# Neural-network predictions for real and hypothetical materials (not first-principles results)

Calculations on B4BiHf2O12Tl in R-3, #148 with ML-r2SCANh yield an ε∞ of 3.6.